These calculated values have been blurred a little, so none is exact

## Ge (germanium), N_{Ge}–V_{Ge} complex
approximate HSE06 results
pair binding energy for (N_{Ge}-V_{Ge})′′′ from N_{Ge}′ + V_{Ge}′′ (positive means attraction): 1.84 eV

## hexagonal lanthanum(III) oxide in P-3m1, No. 164, V_{La}–V_{O} complex
approximate HSE06 results
remark: the host may rearrange around v_La–v_O(+1); the host may rearrange around v_La(-1)
pair binding energy for (V_{La}-V_{O})^{•} from V_{La}′ + V_{O}^{••} (positive means attraction): 1.33 eV

## alpha-aluminium oxide, C_{O}–Ge_{Al} complex
approximate HSE06 results
remark: C_O–Ge_Al(+7) can rearrange into a lower defect; C_O–Ge_Al(+7) is lower with its parts further apart; C_O–Ge_Al(+7) may not be converged; C_O–Ge_Al(+5) may not be converged; the host may rearrange around C_O–Ge_Al(+7)
(7+/5+) CTL above the VBM: 0.2 eV

## ZnO (zinc(II) oxide), Ag_{Zn}
approximate HSE06 results
(+/0) CTL above the VBM: 0.21 eV

## GaSb (gallium(III) antimonide), V_{Ga}-mediated Sn_{Ga} diffusion, charge state -2
approximate r2SCAN results
ΔEm for 3D migration: 1.74 eV

## baddeleyite-type hafnium dioxide, S_{O}–Ta_{Hf} complex
approximate HSE06 results
remark: a level of S_O–Ta_Hf may be missing
pair binding energy for (S_{O}-Ta_{Hf})^{•} from S_{O}^{×} + Ta_{Hf}^{•} (positive means attraction): -0.06 eV

## 4H-SiC in P63mc, Cl on C's site next to Mg on Si's site
approximate HSE06 results
pair binding energy for (Cl_{C}-Mg_{Si})^{×} from Cl_{C}^{••} + Mg_{Si}′′ (positive means attraction): 2.96 eV

## GaAs (gallium(III) arsenide), N_{As}–Se_{As} complex
approximate HSE06 results
remark: the host may rearrange around N_As–Se_As(-1)
(+/-) CTL above the VBM: 1.04 eV

## rhombohedral lanthanum aluminum oxide, F_{O}–Mg_{Al} complex
approximate HSE06 results
pair binding energy for neutral defects (positive means attraction): 5.19 eV

## MgO in Fm-3m, Li on Mg's site next to a vacancy of Mg
approximate HSE06 results
pair binding energy for (Li_{Mg}-V_{Mg})′ from Li_{Mg}′ + V_{Mg}^{×} (positive means attraction): 0.68 eV

## AlN (aluminium nitride), H_{i}–H_{i} complex
approximate HSE06 results
(2+/0) CTL above the VBM: 2.88 eV

## 2H-WS2 in P63/mmc, Nb on W's site next to a vacancy of S
approximate HSE06 results
pair binding energy for neutral defects (positive means attraction): 0.32 eV

## GeO2 in P3121, Ta migration by the interstitial mechanism, α-quartz, charge +5
approximate HSE06 results
remark: r2SCAN's barrier changed by +0.38 eV from the smaller supercell to the larger, so it may not be converged in the cell's size
ΔEm for 3D migration: 2.37 eV

## garnet Y3Al5O12 in Ia-3d, No. 230, Cu interstitial migration, charge state +1
approximate r2SCAN results
ΔEm for 3D migration: 0.66 eV

## sinoite (disilicon dinitride oxide), Al_{Si}–V_{O} complex
approximate HSE06 results
(+/-) CTL above the VBM: 2.15 eV

## Y2O3 in Ia-3, Al migration by the interstitial mechanism, bixbyite, charge +1
approximate HSE06 results
ΔEm for 3D migration: 0.72 eV

## baddeleyite (zirconium oxide), Sc_{Zr}–F_{i} complex
approximate HSE06 results
remark: Sc_Zr–F_i(0) can rearrange into a lower defect; the host may rearrange around Sc_Zr–F_i(0); Sc_Zr–F_i can rearrange into a lower defect; the host may rearrange around F_i(0); F_i can rearrange into a lower defect
pair binding energy for neutral defects (positive means attraction): 1.03 eV

## ordered crystalline indium gallium zinc oxide in P2/m, No. 10, Ca interstitial migration, charge state +2
approximate r2SCAN results
migration energy (Em) parallel to [0 1 0]: 1.64 eV

## YOF in R-3m, S migration by the interstitial mechanism, rhombohedral, charge -2
approximate r2SCAN results
remark: In r2SCAN a form with the displaced host atom further from the guest, or the host further rearranged, lies up to 0.2 eV below the lowest compact form
2D migration barrier in the (0 0 1) plane: 1.05 eV

## β-gallia in C2/m, No. 12, V_{Ga}-mediated In_{Ga} diffusion, charge state -3
approximate r2SCAN results
remark: The r2SCAN search in the smaller supercell gave a path whose top lies 0.4 eV above this path's highest saddle in that same cell
migration energy (Em) parallel to [0 1 0]: 1.51 eV

## α-quartz silicon dioxide in P3221, No. 154, C_{O}–F_{O} complex
approximate HSE06 results
remark: C_O–F_O(-1) has rearranged away from the named sites
pair binding energy for (C_{O}-F_{O})′ from C_{O}^{×} + F_{O}′ (positive means attraction): 4.71 eV

## cuprite dicopper oxide in Pn-3m, No. 224, K interstitial migration, charge state +1
approximate r2SCAN results
ΔEm for 3D migration: 0.03 eV

## SiGe in F-43m, Zn migration by the interstitial mechanism, ordered zinc-blende, charge 0
approximate r2SCAN results
ΔEm for 3D migration: 1.04 eV

## GaN (gallium(III) nitride), Sc_{Ga}–V_{N} complex
approximate HSE06 results
pair binding energy for neutral defects (positive means attraction): 0.7 eV